To the reader: each result here is what a machine-learned model estimates the named functional would give, not a calculation or measurement. Some random noise has been added.

Entry for Ti at an interstitial site sitting between the NbAu2 film and the Si(111) surface (remark: an idealized interface): surrogate r2SCAN segregation energy (best interface site versus semiconductor bulk, negative values favour pile-up) = -1.3 eV.
At the surrogate r2SCAN level, the interface segregation energy (referenced to the dopant inside the semiconductor, negative if the best interface site attracts it) for substitutional B at the buried interface of HfN-covered Si(001) (remark: an idealized interface) is -0.50 eV.
In this work, the interface segregation energy (lowest-energy interface site minus semiconductor bulk site) for the Ru_i defect at an interface site in the amorphous Dy2O3/SiGe(001) stack (remark: an idealized interface; a learned potential made the glass) at the surrogate r2SCAN level is -0.3 eV.
The surrogate r2SCAN functional places the segregation energy (energy change on moving the dopant from inside the semiconductor to its most stable interface site) for CaSi on Ge(110) with vanadium at an interstitial site at the interface (remark: an idealized interface) at -1.2 eV.
For the interface segregation energy of an interface between Lu and Si(110) containing As at a site normally held by Si (remark: an idealized interface), surrogate r2SCAN yields about -1.5 eV.
For one Ga atom in place of a host Ge atom at the junction of Ag and Ge(001) (remark: an idealized interface), we find the surrogate r2SCAN solute segregation energy (energy with the dopant at its preferred interface site less that with it in the semiconductor) to be about -0.6 eV.
System: the Sn_Ge substitutional defect at the plane of contact between Ti2Cu3 (relaxed from COD 1525232) and Ge(001) (remark: an idealized interface); functional: surrogate r2SCAN; segregation energy (dopant energy at the best interface site minus that inside the semiconductor): about -0.2 eV.
For the segregation energy for LaGe on Si(110) with one Te atom in place of a host Si atom at the interface (remark: an idealized interface), the surrogate r2SCAN value is -3.1 eV.
We report the surrogate r2SCAN dopant segregation energy (best interface site relative to the semiconductor interior, negative if the interface is preferred) for Bi at a site normally held by Si located at the SiGe3(001)/amorphous Dy0.6Hf0.4O1.7 boundary (remark: an idealized interface; a learned potential made the glass) as about -3.22 eV.
